Neural-network predictions for possibly hypothetical materials (not simulated directly)

When Fm-3m Au(110) deposited on Pnma Ca2Si(100) is calculated with ML-r2SCAN+rVV10 with HSE06 band edges (remark: this method failed a lab check), the E_c − E_F at the interface is 0.50 eV.
When Fm-3m Ca(100) deposited on F-43m ScNiSb(100) is calculated with ML-r2SCAN+rVV10 with HSE06 band edges (remark: this method failed a lab check), the E_c − E_F at the interface is 0.18 eV.
When P4/mmm BaNb4O6(001) deposited on R3m InSe(0001), fit 2 is calculated with ML-r2SCAN+rVV10 with HSE06 band edges (remark: this method failed a lab check), the E_c − E_F at the interface is -0.32 eV.
When Im-3m Mo(111) on Cmcm Sr3Sn2O7(100) is calculated with ML-r2SCAN+rVV10 with HSE06 band edges (remark: this method failed a lab check), the E_c − E_F at the interface is -0.01 eV.
When P63/mmc Ru(0001) on R-3 ZnSnF6(01-12) is calculated with ML-r2SCAN+rVV10 with HSE06 band edges (remark: this method failed a lab check), the E_c − E_F at the interface is 0.65 eV.
When Pm-3m TbMg(100) deposited on P21/c LaVO4(010) is calculated with ML-r2SCAN+rVV10 with HSE06 band edges (remark: this method failed a lab check; 4f levels left out), the E_c − E_F at the interface is 0.58 eV.
We ran ML-r2SCAN+rVV10 with HSE06 band edges on Pnma PtSi(011) deposited on P63mc AlN(10-10), fit 3 (remark: this method failed a lab check) and found that its E_c − E_F at the interface is 2.74 eV.
When Pm-3m NbIr3(100) on I41/a CaWO4(001) is calculated with ML-r2SCAN+rVV10 with HSE06 band edges (remark: this method failed a lab check), the E_c − E_F at the interface is 1.27 eV.
We ran ML-r2SCAN+rVV10 with HSE06 band edges on P6/mmm SrPd5(10-10) on I-42d MgSiAs2(110) (remark: this method failed a lab check) and found that its E_c − E_F at the interface is 0.85 eV.
When Fm-3m TaN(100) deposited on Fm-3m Na2S(111) is calculated with ML-r2SCAN+rVV10 with HSE06 band edges (remark: this method failed a lab check), the E_c − E_F at the interface is 0.49 eV.
When I4/mmm In(110) deposited on R-3m RbLuO2(0001), fit 3 is calculated with ML-r2SCAN+rVV10 with HSE06 band edges (remark: this method failed a lab check), the E_c − E_F at the interface is 4.35 eV.
When Pm-3m ScAl3(111) on Pmn21 Cu2MgSiS4(110) is calculated with ML-r2SCAN+rVV10 with HSE06 band edges (remark: this method failed a lab check), the E_c − E_F at the interface is 1.62 eV.
We ran ML-r2SCAN+rVV10 with HSE06 band edges on P4/mmm TiAl(101) on Pbam Bi2Al4O9(100), fit 2 (remark: this method failed a lab check) and found that its E_c − E_F at the interface is 1.32 eV.
When P-6m2 WC(10-11) deposited on Fd-3m Mg2GeO4(111) is calculated with ML-r2SCAN+rVV10 with HSE06 band edges (remark: this method failed a lab check), the E_c − E_F at the interface is 1.02 eV.
We ran ML-r2SCAN+rVV10 with HSE06 band edges on Pm-3m YZn(110) on P42/mnm GeO2(100) (remark: this method failed a lab check) and found that its E_c − E_F at the interface is -0.22 eV.
We ran ML-r2SCAN+rVV10 with HSE06 band edges on P4/nmm Ta2Se(001) on P43212 Cu2S(100) (remark: this method failed a lab check) and found that its E_c − E_F at the interface is 0.39 eV.
We ran ML-r2SCAN+rVV10 with HSE06 band edges on I4/mmm Gd2BiO2(001) deposited on Fm-3m MgS(100) (remark: this method failed a lab check; 4f levels left out) and found that its E_c − E_F at the interface is 0.48 eV.
We ran ML-r2SCAN+rVV10 with HSE06 band edges on P-3m1 TiSe2(0001) deposited on P63/m AcBr3(10-10) (remark: this method failed a lab check) and found that its E_c − E_F at the interface is 2.73 eV.
We ran ML-r2SCAN+rVV10 with HSE06 band edges on Fm-3m NiSi2(111) deposited on I41/a BaAu2O4(100) (remark: this method failed a lab check) and found that its E_c − E_F at the interface is 1.08 eV.
When Fm-3m ZrB12(100) deposited on F-43m SiC(110) is calculated with ML-r2SCAN+rVV10 with HSE06 band edges (remark: this method failed a lab check), the E_c − E_F at the interface is 0.64 eV.
We ran ML-r2SCAN+rVV10 with HSE06 band edges on Fm-3m AcH2(111) deposited on F-43m BeS(111)A, fit 3 (remark: this method failed a lab check) and found that its E_c − E_F at the interface is 0.82 eV.
We ran ML-r2SCAN+rVV10 with HSE06 band edges on Im-3m Nb(100) deposited on F-43m AlSb(110), fit 2 (remark: this method failed a lab check) and found that its E_c − E_F at the interface is 0.95 eV.
When Pm-3m TaIr3(100) deposited on R3m GeTe(11-20) is calculated with ML-r2SCAN+rVV10 with HSE06 band edges (remark: this method failed a lab check), the E_c − E_F at the interface is 0.55 eV.
We ran ML-r2SCAN+rVV10 with HSE06 band edges on P-6m2 WC(10-10) on P2/c Lu2WO6(101) (remark: this method failed a lab check) and found that its E_c − E_F at the interface is 1.15 eV.